Values estimated by a neural network for real and hypothetical materials:

According to ML-r2SCAN+U, Sr2DyMoO6 (P21/c) (remark: 4f levels left out) has an estimated VBM–CBM gap of 0.95 eV.